GaPd$_{2}$Au [P2$_{1}$/m, #11] by ML-r2SCAN → ε′(633 nm) -7
CoRu2Ir3 [P21/m] by ML-r2SCAN → ε′(633 nm) -20